Machine-learning estimates, not calculations

ML-predicted r2SCAN+rVV10 gives a ScAl$_{3}$ (111)/Ba$_{2}$MgWO$_{6}$ (111) junction (remark: this method failed a lab check: work of separation) a W$_{sep}$ of 1.79 J m⁻².